README: all listed values are machine-learned estimates of what the stated method would give and should not be cited as calculations or measurements. Some random noise has been added.

Note that the ML-estimated HSE binding energy (positive means attraction) for neutral defects for a defect pair of a titanium interstitial defect and a scandium interstitial defect in Si-I is 1.2 eV.
Method: ML-estimated HSE; property: trapping energy (energy released when the neutral cluster binds one more neutral interstitial); structure: the defect in diamond-cubic Ge (Fd-3m) made by adding tungsten at an interstitial site to the vacancy-dopant cluster AsV; value: 3.0 eV.
This section concerns a vacancy with two In on neighbouring lattice sites in Si with the vanadium interstitial attached, whose incremental binding energy (separate cluster and interstitial minus the combined complex, all neutral) in ML-estimated HSE is 2.07 eV.
Note on a vacant site bordered by two Bi in substitutional positions in Ge: cluster binding energy (isolated neutral vacancy and dopants minus the neutral cluster) with ML-estimated HSE is 3.1 eV.
ML-estimated HSE puts the binding energy for neutral pair from neutral constituents (energy released on pairing) for a vacancy of Ge next to Co on Si's site in zinc-blende SiGe (F-43m, an ordered alloy) at 1.8 eV.
Density functional theory with ML-estimated HSE puts the incremental binding energy (separate cluster and interstitial minus the combined complex, all neutral) for the Ni_i defect bound to a vacant site bordered by one Ga in substitutional positions in diamond-cubic germanium (Fd-3m) at 3.3 eV.
Next is the C-Re pair (C$_{\mathrm{i}}$–Re$_{\mathrm{Si}}$) in diamond cubic Si (Fd-3m), where ML-estimated HSE puts the pairing energy (neutral defects, positive means attraction) at 2.4 eV.
Estimated binding energy for neutral pair from neutral constituents (positive means attraction) for the complex formed by a F interstitial and a W interstitial ($\mathrm{F_{i}}$–$\mathrm{W_{i}}$) in zinc-blende Si$_{0.5}$Ge$_{0.5}$ (ordered alloy phase) (ML-estimated HSE): 1.16 eV.
ML-estimated HSE puts the incremental binding energy (separate cluster and interstitial minus the combined complex, all neutral) for the complex formed when the silver interstitial joins the vacancy-centred Zn4V cluster in germanium (Ge) at about 2.9 eV.
We consider interstitial chlorine bound to a vacancy with one Al on neighbouring lattice sites in α-Ge, for which the ML-estimated HSE interstitial binding energy (relative to the existing neutral cluster and a distant neutral interstitial, positive if bound) is 2.98 eV.
For the (Sr_Ge + Nb_Ge) complex in α-germanium, ML-estimated HSE gives the E_b (energy released on pairing) for neutral pair from neutral constituents as 2.9 eV.
In the ML-estimated HSE description of the (Br_{Si} + Sr_{Ge}) complex in zinc-blende Si0.5Ge0.5 (F-43m, ordered alloy structure), the binding energy (positive if they attract) (between neutral defects) is 3.27 eV.
Next is interstitial Ti next to interstitial Zr in diamond cubic Si (Fd-3m), where ML-estimated HSE puts the E_bind (neutral pair from neutral constituents, energy cost of separating the pair) at 1.1 eV.
For the neutral-interstitial binding energy of the gold interstitial added to the NV cluster in silicon (Si), ML-estimated HSE yields about 5.1 eV.
The pair binding energy for neutral defects (energy cost of separating the pair) that ML-estimated HSE assigns to the complex formed by a substitutional hydrogen impurity and a manganese interstitial defect in elemental silicon-I is 2.76 eV.
Using ML-estimated HSE, we find that the binding energy for neutral pair from neutral constituents (> 0 is attractive) for a substitutional Au impurity next to a substitutional Bi impurity in Ge is about 1.4 eV.
